Mg-Pd compound MgPd in #123 by ML-r²SCAN -> ωp 7.46 eV
GeSr2S5 in P-1 by ML-r2SCAN+rVV10 -> estimated band gap Eg 2.04 eV
K2NpO2(N2O4)(SO4)·3H2O in #2 by ML-r2SCAN+U -> hole effective mass mp* 33 m₀
SrGe4Se5 in #62 by ML-r2SCAN+rVV10 -> elastic shear modulus 19.2 GPa
amorphous Sn94Zr6 oxynitride with 5% N by ML-r²SCAN (remark: a learned potential made the glass) -> static dielectric constant ε0 15.6
melt-quenched amorphous SiAlOxNy (Si:Al = 53:47, O:N = 87:13) by ML-HSE06 (remark: a learned potential made the glass) -> estimated electronic band gap taking tail states into account 4.81 eV
Sn8Te7S in #2, calculated at 300 K by ML-r2SCAN+rVV10 -> lattice contribution to thermal conductivity in the isotopically pure limit 1.08 W/(m·K)
bilayer ZrRuS4 by ML-r2SCAN+rVV10 (remark: this method failed a lab check) -> reversible work of separation per unit interface area 0.329 J m⁻²
Cu-Ag compound CuAg5 in #189 by ML-r²SCAN -> estimated band gap Eg 0.00 eV
BiSb3O9 in #11, N_{O} by ML-r2SCAN with HSE06 band edges (remark: further charges may be stable) -> (−1/0) level relative to the valence band maximum 1.70 eV
In3AsP2 in #229 by ML-r2SCAN+rVV10 -> ωp 5.08 eV
V5MnO4 (vanadium manganese oxide) in #190 by ML-r²SCAN -> estimated band gap Eg 0.00 eV
W/4H-SiC (000-1) by ML-r2SCAN with HSE06 band edges (remark: this method failed a lab check) -> ΦBn 1.31 eV
BaPtTaO6 in P312 by ML-r²SCAN -> bulk modulus B0 95 GPa
Sc2Pt on GaSb(001) by ML-r²SCAN -> interface energy per unit area -0.04 J m⁻²
Sr2RuVO6 (strontium ruthenium vanadium oxide) in #87, (100) surface by ML-r²SCAN -> electron work function 4.35 eV
1L SnSe2 contacted by NiSi2 (111) by ML-r2SCAN+rVV10 -> work per unit area to rigidly separate the interface 0.91 J m⁻²
Ba2HgThS5 in Cmc21 by ML-r²SCAN (remark: without LO-TO splitting) -> top zone-centre optical mode 335 cm^-1
YN (yttrium nitride) in #225 by ML-r²SCAN -> high-frequency dielectric constant ε∞ (r2SCAN) 9.5
R-3c IrF3(10-11) on I-43d Bi4Si3O12(100) by ML-r2SCAN+rVV10 with HSE06 band edges -> Ev(IrF3) - Ev(Bi4Si3O12) 1.03 eV
Ca2GaGe in Cmcm by ML-PBEsol with spin–orbit coupling -> electrical resistivity at 300 K 71 μΩ cm
Zr-Pd-Al compound Zr3Pd4Al4 in #71 by ML-r²SCAN -> bulk modulus B0 144 GPa
Ga5O6(BO3) in #36, Ga–B exchange defect, charge: 0 by ML-r²SCAN -> antisite pair formation energy (nearby sites) 1.91 eV
Ca2TiSiP4 in #115 by ML-r²SCAN -> estimated band gap Eg 0.00 eV